The following values are all machine-learning estimates of the named functional's results, rather than calculations or measurements. Some random noise has been added.

In the ML-predicted r²SCAN+rVV10 description of a layer of TiAl(101) on a substrate of rock salt-structured LiCl(110) with 2.7e14 C atoms per square centimetre sandwiched between them (remark: this method failed a lab check: a work of adhesion's change between two substrates), the relaxed interfacial work of separation is about 0.9 J/m^2.
Applied to Na(110) in contact with rock salt-structured BaO(001) across an interface containing C at an areal density of 7.4 nm^-2 (remark: this method failed a lab check: a work of adhesion's change between two substrates), ML-predicted r²SCAN+rVV10 gives the relaxed work of adhesion as about 0.30 J/m^2.
The short answer is that the ML-predicted r²SCAN+rVV10 relaxed work of separation (impurity left on the energetically preferred surface) for Mg(0001) in contact with anti-rutile-structured Ti2N(111) across an interface containing 11.7 atoms of N per square nanometre (remark: this method has passed no lab check, and failed one on pairs that react) is 1.52 J/m^2.
With the ML-predicted r2SCAN meta-GGA functional, the relaxed work of separation (cost per unit area of detaching the film, with the impurity on the more favourable face) for the Au(111)/Mo-terminated A15-structured Mo3Si(001) stack with C at an areal density of 3.5 nm^-2 between the layers (remark: not checked against measurements) works out to 1.9 J/m^2.
With exchange and correlation described by ML-predicted r²SCAN+rVV10, the work of separation (relaxed, with the impurity staying on whichever surface gives the lower energy) for Zr(0001) on Hf-terminated aluminium diboride-structured HfB2(0001) with Ti impurities at 6.7e14 cm⁻² between them (remark: this method has passed no lab check, and failed one on pairs that react) is 3.98 J/m^2.
Density functional theory with ML-predicted r²SCAN+rVV10 puts the impurity-modified work of separation for a layer of Sb(0001) on a substrate of S-terminated 211 MAX-structured Ti2SC(0001) with a sheet density of 1.2e15 F atoms per cm² sandwiched between them (remark: this method has passed no lab check, and failed one on pairs that react) at about 0.49 J/m^2.
Within the ML-predicted r²SCAN+rVV10 approximation, the relaxed adhesion energy (work per area to split the interface, minimized over which surface keeps the impurity) for an overlayer of W(110) on anti-CdI2-structured Nb2C(0001) with F at 4.7 atoms per nm² at the buried interface (remark: this method has passed no lab check, and failed one on pairs that react) takes the value 2.44 J/m^2.
Question: For the interface between Cu(111) and ZrO2-terminated cubic perovskite-structured BaZrO3(001) containing 9.5e14 Cl atoms per square centimetre (remark: this method failed a lab check: a work of adhesion's change between two substrates), what is the relaxed adhesion energy (work per area to split the interface, minimized over which surface keeps the impurity) in ML-predicted r²SCAN+rVV10? Answer: 0.6 J/m^2.
For a system consisting of the Ru(0001)/X2 oxyorthosilicate-structured Y2SiO5(-111) interface with O at a coverage of 2/3 ML (remark: this method failed a lab check: a work of adhesion's change between two substrates), the ML-predicted r²SCAN+rVV10 relaxed separation work is 0.83 J/m^2.
